Within ML-DFT (r2SCAN), orthorhombic NiCu3 [Cmmm, No. 65] is found to have a ρ(300 K) of 2.60 μΩ-cm.
orthorhombic CsLaO2 [Cmce, No. 64] was studied in ML-hybrid DFT (HSE06), where its heat of formation equals -2.57 eV per atom.
amorphous Ta62Si33Zr5 oxide was studied in ML-r2SCAN with HSE06's shift (remark: a learned potential made the glass; this method failed a lab check), where its predicted Tauc gap equals 4.93 eV.
CoAsS(010) (Pca21) with a Pd2Si(0001) (P-62m) overlayer was studied in ML-r2SCAN+rVV10 (remark: this method failed a lab check), where its work of separation equals 1.71 J/m2.
amorphous Ge26Sb27Se47 was studied in ML-r2SCAN+rVV10 (remark: a learned potential made the glass), where its E equals 25.3 GPa.
The (110) surface of Ru2ZnAl [P4/mmm] was studied in ML-DFT (r2SCAN), where its DFT-r2SCAN adsorption energy of atomic oxygen equals -0.42 eV.
Within ML-DFT (r2SCAN), Ta as a dilute alloying solute in cubic gold [Fm-3m, No. 225] is found to have a solution energy relative to the elemental solute of 0.41 eV.
A dilute Sr solute in Bi [R-3m] was studied in ML-r2SCAN+rVV10, where its solution energy relative to the elemental solute equals -1.23 eV.
the orthorhombic beryllium sulphide (001) surface [Imm2, No. 44] was studied in ML-r2SCAN+D4, where its surface energy σ equals 0.86 J/m2.
monoclinic Sn5PbI6Br6 [Cc, No. 9] was studied in ML-optB86b-vdW, where its heat of formation equals -0.60 eV per atom.
hexagonal Sr6Sn2Si [P-62m, No. 189] was studied in ML-hybrid DFT (HSE06), where its predicted E_gap equals 0.10 eV.
Within ML-r2SCAN+rVV10, rhombohedral SrHgI2 [R-3m, No. 166] is found to have an effective mass of holes of 1.41 mₑ.